Surrogate-model predictions

With ML-r2SCAN+rVV10, we obtain for the tetragonal FePt (101)/orthorhombic V6Si5 (110) interface an ideal work of separation of 4.09 J m-2.

With ML-r2SCAN+rVV10, we obtain for the monoclinic TaTe2 (20-1)/tetragonal TiAl3 (001) interface an ideal work of separation of 1.28 J m-2.